Estimated by a model fitted to DFT

formula & theory & remark & separation work [J/m²] \\
\hline
Cs (110) (Im-3m) with a ScB12 (111) (Fm-3m) overlayer & surrogate r2SCAN+rVV10 & - & 1.49 \\
Cc Ga2Se3(010) on R-3m Sr2NI(10-11) & surrogate r2SCAN+rVV10 & - & 0.64 \\
AlTi4N3 (0001) (P63/mmc) with a NiSb2 (010) (Pnnm) overlayer & surrogate r2SCAN+rVV10 & - & 2.95 \\
Cu2ZnSnS4 (001) (I-4) with a ScGe2 (010) (Cmcm) overlayer & surrogate r2SCAN+rVV10 & this method failed a lab check: work of separation & 2.21 \\
Al (110) (Fm-3m) with a TiAlN2 (001) (P4/mmm) [rock salt (100)] overlayer & surrogate r2SCAN+rVV10 & - & 1.54 \\
P6/mmm FeSn(0001) on Im-3m Mo(110) & surrogate r2SCAN+rVV10 & - & 4.54 \\
NdCd (111) (Pm-3m) with a CuAu3 (111) (Pm-3m) overlayer & surrogate r2SCAN+rVV10 & - & 2.94 \\
BaSnF6 (11-20) (R-3) with a Mo2C (111) (Pbcn) overlayer & surrogate r2SCAN+rVV10 & this method failed a lab check: work of separation & 0.78 \\
Fm-3m Rh(111) on P-3m1 BaMg2Bi2(10-11) & surrogate r2SCAN+rVV10 & this method failed a lab check: work of separation & 2 \\
SnS (100) (Pnma) with a Pd3Sn (100) (Pm-3m) overlayer & surrogate r2SCAN+rVV10 & this method failed a lab check: work of separation & 1.73 \\
CuBS2 (101) (I-42d) with a Hf (0001) (P63/mmc) overlayer & surrogate r2SCAN+rVV10 & this method failed a lab check: work of separation & 3.06 \\
Fd-3m LaPt2(110) on P63mc ZnO(11-20) & surrogate r2SCAN+rVV10 & this method failed a lab check: work of separation & 2.14 \\
TaAs (101) (I41md) with a Ti2C (110) (Fd-3m) overlayer & surrogate r2SCAN+rVV10 & - & 4.05 \\
SrMg (100) (Pm-3m) with a CoSn2 (101) (I4/mcm) overlayer & surrogate r2SCAN+rVV10 & - & 1.76 \\
NiB (010) (Cmcm) with a Co2FeAl (110) (Fm-3m) overlayer & surrogate r2SCAN+rVV10 & - & 3.78 \\
Rb2S3 (100) (Cmc21) with an Ir2Si (001) (Pnma) overlayer & surrogate r2SCAN+rVV10 & this method failed a lab check: work of separation & 1.51 \\